Machine-learning estimates, not calculations

According to estimated r²SCAN+rVV10, P4/mbm Nb3Si2(100) on Pbam Ti9Se2(010) has a work per unit area to separate the interface into two free surfaces of 4.4 J m⁻².

At the estimated r²SCAN+rVV10 level, tetragonal W5Si3(100) on orthorhombic RuSb2(101) (remark: this method failed a lab check: work of separation) shows a work per unit area to separate the interface into two free surfaces of 2.55 J m⁻².

According to estimated r²SCAN+rVV10, C2/m CuAl(001) on Pnma CaZrO3(001) (remark: this method failed a lab check: work of separation) has a work per unit area to separate the interface into two free surfaces of 1.43 J m⁻².

According to estimated r²SCAN+rVV10, Ru(0001)/Al2SiO5(101) (remark: this method failed a lab check: a work of adhesion's change between two substrates) has a reversible work per unit area to separate the interface into two free surfaces of 1.08 J m⁻².

At the estimated r²SCAN+rVV10 level, orthorhombic Sr3Sn2O7(100) on tetragonal HfO2(001) shows a work per unit area to separate the interface into two free surfaces of 0.93 J m⁻².

At the estimated r²SCAN+rVV10 level, face-centered cubic Ni(110) on D022 NbGa3(101) shows a work per unit area to separate the interface into two free surfaces of 4.3 J m⁻².

According to estimated r²SCAN+rVV10, rhombohedral BaTiO3(11-20) on monoclinic Ga2Se3(010) has a work per unit area to separate the interface into two free surfaces of 1.08 J m⁻².

According to estimated r²SCAN+rVV10, bcc Li(100) on orthorhombic antiperovskite Sr3SiO(010) (remark: this method failed a lab check: work of separation) has a work per unit area to separate the interface into two free surfaces of 1.01 J m⁻².

At the estimated r²SCAN+rVV10 level, tetragonal MnF2(100) on rhombohedral AgScO2(01-12) shows a work per unit area to separate the interface into two free surfaces of 0.81 J m⁻².

According to estimated r²SCAN+rVV10, Pna21 ZnGeN2(010) on Pnma NdBO3(100) has a work per unit area to separate the interface into two free surfaces of 1.39 J m⁻².

At the estimated r²SCAN+rVV10 level, D88 Ti5Si3(10-10) on face-centered cubic Ag(111) shows a work per unit area to separate the interface into two free surfaces of 2.77 J m⁻².

According to estimated r²SCAN+rVV10, bcc Li(100) on orthorhombic CaH2(100) (remark: this method failed a lab check: work of separation) has a work per unit area to separate the interface into two free surfaces of 0.84 J m⁻².

According to estimated r²SCAN+rVV10, cubic InP(110) on cubic Rb2SnCl6(110) has a work per unit area to separate the interface into two free surfaces of 0.3 J m⁻².

At the estimated r²SCAN+rVV10 level, α-Th(111) on orthorhombic BaPd(111) shows a work per unit area to separate the interface into two free surfaces of 1.81 J m⁻².

According to estimated r²SCAN+rVV10, orthorhombic Ni2Ge(001) on cubic ScB12(110) has a work per unit area to separate the interface into two free surfaces of 4.42 J m⁻².

At the estimated r²SCAN+rVV10 level, Fm-3m La(100) on Cmcm YGe3(010) shows a work per unit area to separate the interface into two free surfaces of 2.86 J m⁻².